{"compound": "Ta in W at 550 K", "method": "ML-DFT-r2SCAN", "free energy of segregation to grain boundaries [eV]": -0.22}